{"formula": "Na4TaN3", "sg": "Ibca", "xc": "ML-DFT-r2SCAN", "highest Γ-point LO phonon wavenumber [cm-1]": 836}
{"formula": "HgP10H8Se6O4", "sg": "C2/c", "xc": "ML-r2SCAN+rVV10 shifted to the HSE06 gap", "static refractive index n(0)": 2.3}
{"formula": "Ga3AgSc3", "sg": "C2/m", "xc": "ML-DFT-r2SCAN", "best-axis ρλ [×10⁻¹⁶ Ω m²]": 19}
{"formula": "Sm3CBi", "sg": "P4/mbm", "xc": "ML-DFT-r2SCAN", "small-sphere absorption in water over the 400–700 nm range [μm²/μm³]": 15}